# Values estimated by a neural network for materials that may not exist (not calculations)

formula & space group & system & functional & remark & CBM depth below vacuum [eV] \\
\hline
BaSm2NiO5 & Immm & (031) surface, from the bulk band edges & ML-r2SCAN+U & 4f levels left out & 1.39 \\
Cd2GeO4 & R-3 & (01-12) surface, from the bulk band edges & ML-r2SCAN & - & 5.06 \\
(001) orthorhombic As1 Cd1 Ga1 S1 surface & #25 & from the bulk band edges & ML-HSE06 & - & 3.83 \\
(210) orthorhombic Cu1 Hf1 Li1 Se3 surface & #62 & from the bulk band edges & ML-HSE06 & - & 4.03 \\
(100) tetragonal europium arsenate surface & #141 & from the bulk band edges & ML-r2SCAN & - & 6.84 \\
(110) orthorhombic germanium dioxide surface & #20 & from the bulk band edges & ML-r2SCAN & - & 5.12 \\
Fr5AgO2Te & P4/mmm & (103) surface, from the bulk band edges & ML-r2SCAN & - & 1.16 \\
Mg5CdS6 & P31m & (0001) surface, from the bulk band edges & ML-HSE06 & - & 2.90 \\
(10$\bar{1}$0) hexagonal As5 F3 O15 Sc6 surface & #176 & from the bulk band edges & ML-HSE06 & - & 2.46 \\
(110) orthorhombic Al1 F1 O4 Sr3 surface & #62 & from the bulk band edges & ML-r2SCAN & - & -0.50 \\
(101) tetragonal tritin tetroxide surface & #135 & from the bulk band edges & ML-HSE06 & - & 2.88 \\
(0001) rhombohedral As2 Na4 Zn1 surface & #166 & from the bulk band edges & ML-HSE06 & - & 1.90 \\
(001) orthorhombic B1 La7 O16 Sr4 surface & #62 & from the bulk band edges & ML-HSE06 & - & 0.06 \\
(20$\bar{1}$) monoclinic calcium triphosphide surface & #12 & from the bulk band edges & ML-r2SCAN & - & 3.16 \\
KCr3Si2O9 & P63/mmc & (10-10) surface, from the bulk band edges & ML-HSE06 & - & 2.36 \\
(201) monoclinic Cr1 O4 S1 Si1 surface & #15 & from the bulk band edges & ML-HSE06 & - & 3.41 \\